Estimates, from a fitted model

Columns: ML-estimated formation enthalpy [eV/atom]; ML-estimated melting point [K]; ML-estimated highest phonon frequency [cm⁻¹]; ML-estimated hardness [GPa]
FeH3O3: -1.3, 726, 3265, 4.08
BIr: -0.23, 1915, 591, 14.6
Ni3In2: -0.22, 1245, 276, 5.6
Sb3Ni [Im-3]: -0.17, 950, 228, 4.26
Fe17La2: 0.00, 1502, 320, 6.2
In7Si3: 0.02, 573, 261, 2.18
InKS4Ti: -1.2, 1045, 437, 1.75
Eu5LaGe4: -0.9, 1599, 180, 2.75